Estimates, from a fitted model

For each compound: ML-estimated lattice constant c [nm]; ML-estimated formation enthalpy [eV/atom]; ML-estimated volume per atom [Å³]
Ir0.85Os0.15 [P63/mmc] is 0.606, 0.00, 14.12